Formula, Space group, Theory, Predicted E_g [eV]
Hf2ScNi2Rh2As4, Pm, ML-HSE06, 0.00
orthorhombic Cu2ZrO5, Fdd2, ML-HSE06, 1.85
BaW6CdIn6O14, R-3, ML-HSE06, 0.45
monoclinic Sr3H2AgCl3O2, P2_1/c, ML-HSE06, 3.79
rhombohedral KLuO2, R-3m, ML-HSE06, 5.53
ScTaO4, P2/c, ML-DD-RSH-CAM with spin-orbit coupling, 7.07
monoclinic Mg9H10N2OTe, P2_1, ML-HSE06, 3.74
La4PdMg3, P2/c, ML-HSE06, 0.00